Surrogate-model predictions

* cubic thorium mononitride (110) on a trigonal magnesium chloride (0001) substrate: estimated r2SCAN+rVV10 (remark: this method failed a lab check: work of separation) W_sep 0.47 J/m^2
* Amm2 BaTiO3(100) on P63/mmc MoSe2(0001): estimated r2SCAN+rVV10 W_sep 0.48 J/m^2
* trigonal platinum diselenide (0001) on a cubic SrPd2(111) substrate: estimated r2SCAN+rVV10 W_sep 1.4 J/m^2
* zinc-blende zinc telluride (110) on a rhombohedral KYS2(10-14) substrate: estimated r2SCAN+rVV10 W_sep 0.42 J/m^2
* Pt3Sn(111)/titanium monosilicide (110) interface: estimated r2SCAN+rVV10 (remark: this method has passed no lab check, and failed one on pairs that react) W_sep 3.31 J/m^2
* rock-salt terbium arsenide (100) on a trigonal lanthanum oxide (0001) substrate: estimated r2SCAN+rVV10 (remark: this method failed a lab check: work of separation) W_sep 0.77 J/m^2
* rhombohedral Ti5Al2C3(0001) on a scheelite calcium tungstate (001) substrate: estimated r2SCAN+rVV10 (remark: this method failed a lab check: work of separation) W_sep 2.52 J/m^2
* I41/amd Sn(101) on Pnnm RuP2(010): estimated r2SCAN+rVV10 (remark: this method failed a lab check: work of separation) W_sep 1.47 J/m^2
* rhombohedral arsenic(0001) on a tetragonal La2Pd2O5(100) substrate: estimated r2SCAN+rVV10 (remark: this method failed a lab check: work of separation) W_sep 0.63 J/m^2
* orthorhombic germanium selenide (001) on a cubic indium arsenide (110) substrate: estimated r2SCAN+rVV10 W_sep 0.4 J/m^2
* orthorhombic indium monosulfide (010) on an antifluorite potassium sulfide (111) substrate: estimated r2SCAN+rVV10 W_sep 0.31 J/m^2
* P-6m2 TaN(10-10) on Pm-3m RbGeI3(110): estimated r2SCAN+rVV10 (remark: this method failed a lab check: work of separation) W_sep 0.25 J/m^2
* Pm-3m K3OI(110) on P-4m2 InGaAs2(100) [zincblende (110)]: estimated r2SCAN+rVV10 W_sep 0.33 J/m^2
* tetragonal dihafnium silicide (001) on an orthorhombic aluminum tantalate (010) substrate: estimated r2SCAN+rVV10 (remark: this method failed a lab check: work of separation) W_sep 2.45 J/m^2
* CuPd(110)/tungsten monoboride (112) interface: estimated r2SCAN+rVV10 (remark: this method has passed no lab check, and failed one on pairs that react) W_sep 3.83 J/m^2
* δ-Ni2Si(001) on an orthorhombic indium(I) iodide (010) substrate: estimated r2SCAN+rVV10 (remark: this method failed a lab check: work of separation) W_sep 1.34 J/m^2
* cubic LuRh2(111) on an orthorhombic molybdenum trioxide (100) substrate: estimated r2SCAN+rVV10 (remark: this method failed a lab check: work of separation) W_sep 3.56 J/m^2
* bcc lithium(100) on an orthorhombic phosphorus pentoxide (100) substrate: estimated r2SCAN+rVV10 (remark: this method failed a lab check: work of separation) W_sep 1.09 J/m^2
* orthorhombic cobalt digermanide (110) on a tetragonal copper gallium diselenide (101) substrate: estimated r2SCAN+rVV10 (remark: this method failed a lab check: work of separation) W_sep 1.4 J/m^2
* fluorite-type PtIn2(111) on a hexagonal silicon nitride (0001) substrate: estimated r2SCAN+rVV10 (remark: this method failed a lab check: work of separation) W_sep 2 J/m^2
* P6/mmm CoSn(20-21) on Pnma Sr2Si(010): estimated r2SCAN+rVV10 (remark: this method failed a lab check: work of separation) W_sep 1.93 J/m^2
* I-4 Ti3Ge(101) on P-421c Pd4S(100): estimated r2SCAN+rVV10 W_sep 4.54 J/m^2
* cubic scandium arsenide (100) on a cubic niobium nitride (100) substrate: estimated r2SCAN+rVV10 W_sep 1.41 J/m^2
* orthorhombic strontium pyrotantalate (010) on a tetragonal tin monoxide (001) substrate: estimated r2SCAN+rVV10 W_sep 0.34 J/m^2